# Output of a DFT surrogate for possibly hypothetical materials

ML-r2SCAN meta-GGA gives the Sc-Zr-Zn compound Sc2ZrZn2 [No. 127] a Drude plasma frequency of 2.7 eV.
ML-DD-RSH-CAM predicts that a tungsten-site vacancy (V_W) in CaAg2WS4 (calcium silver tungsten sulfide) [No. 29] (remark: further charges may be stable) has a (0/-) charge transition level above the VBM of 0.9 eV.
ML-r2SCAN meta-GGA gives Li3Cu2AsP2O8 [Ima2] an effective mass of a hole (m*_h) of 7 m_0.
ML-r²SCAN+rVV10 gives bilayer IrSe2 (remark: this method failed a lab check) a work of separation W_sep of 0.61 J m⁻².
ML-r2SCAN meta-GGA gives La2Al2ZrO8 [C2] an effective mass of a hole (m*_h) of 4 m_0.
an ML model of a learned potential predicts that melt-quenched amorphous Mg0.42Al0.33Si0.25O1.42 has a density (d) of 2.7 g cm⁻³.
ML-r2SCAN meta-GGA predicts that Ta at infinite dilution in Au has an E_sol relative to the pure solute element of 0.4 eV.
ML-r2SCAN meta-GGA predicts that Rh2CrIr [P21/m] has a shear modulus μ of 144 GPa.